Ba₃GeTe₄ (space group Pmn2₁) by ML-r2SCAN+rVV10 → density of states effective mass for electrons 1.01 m_e
V3P3Rh2O18 (space group P63/mmc) by ML-DFT (r2SCAN) → density of states effective mass for electrons 6.2 m_e
Sr₂ScRuO₆ (space group Fm-3m) by ML-DFT (r2SCAN) → density of states effective mass for electrons 1.42 m_e
Co₂CdO₄ (space group I4₁/amd) by ML-DFT (r2SCAN) → density of states effective mass for electrons 2.16 m_e